orthorhombic Dy3AlO6 (Cmc21) | ML-r2SCAN | largest longitudinal d: 2 pC/N
rhombohedral Ba3GeCl8 (R-3m) | ML-r2SCAN+rVV10 | volume: 30 Å³/atom
orthorhombic Li2TaTi6Nb3C12 (Pca21) | ML-PBEsol | Young's modulus: 404 GPa
P6H6S6 (P21/c) | ML-r2SCAN+rVV10 shifted to the HSE06 gap | refractive index at long wavelengths: 2.3
NaMgAs (Pnma) | ML-r2SCAN | magnetic moment: 0.00 μB/atom
orthorhombic Sr3Mg4P (Pcca) | ML-r2SCAN | width of hyperbolic range: 0.00 eV
monoclinic Cs2Pu2O7 (C2/c) | ML-r2SCAN shifted to the HSE06 gap | direct absorption at 589 nm: 0 per μm
monoclinic Ag2HgGeTeSe3 (Cm) | ML-r2SCAN+rVV10 | magnetic moment: 0.00 μB/atom
tetragonal PtAg4Au (P4/mmm), (001) surface | ML-r2SCAN | tensile surface stress averaged over directions: 0.9 N/m
monoclinic La3CoScS7 (C2/c), (112) surface, from the bulk band edges | ML-HSE06 | electron affinity: 3.8 eV
Ba3YBiS6 (R-3c) | ML-r2SCAN+rVV10 and r2SCAN | total infrared intensity: 5717 km/mol
Mo3S2 (R-3c) | ML-r2SCAN | longitudinal sound speed: 5.6 km/s
tetragonal Sr2MgPd7 (P-4m2) | ML-r2SCAN | hydrostatic bulk modulus: 96 GPa
tetragonal Rb2MnO(P2O7) (P4bm) | ML-r2SCAN+U shifted to the HSE06 gap | onset of direct absorption at 1 per μm: 4.0 eV
Sc6HfSe8 (Fm-3m) | ML-r2SCAN | daylight through a 10 nm film: 83 %
monoclinic Ba5SrY6Zn3Ru6 (C2/c) | ML-r2SCAN | size of the spin polarisation at Fermi level: 4 %
glassy B–Al–Ca–O–N (19.5 at.% B, 16.2 at.% Al, 10.7 at.% Ca, 32.7 at.% O and 20.9 at.% N) | ML-r2SCAN+rVV10 (remark: a learned potential made the glass) | mean bond length: 1.92 Å
tetragonal Ni5InAs (P4/mmm) | ML-r2SCAN | reflectance (450 nm): 51 %
orthorhombic TiSeO4 (Cmmm), T/K = 300 | ML-r2SCAN+U | median lifetime (heat carriers): 1.6 ps
trigonal Rb2Ag4SnTe4As2S16 (P-3), T/K = 300 | ML-r2SCAN+rVV10 | four phonon percent of heat carrying phonons scattering: 18
NiIn5Ga2 (Cmcm) | ML-r2SCAN | states at the Fermi level: 0.37 per eV per atom
amorphous Hf16Se56S28 | ML-r2SCAN+rVV10 (remark: a learned potential made the glass) | mean coordination: 3
Ta2Mn3Al (P63/mmc) | ML-r2SCAN | Curie Weiss temperature: -856 K
tetragonal Na3Mg4MnSi2As7 (I-4) | ML-r2SCAN | distance to the next valence band: 0.03 eV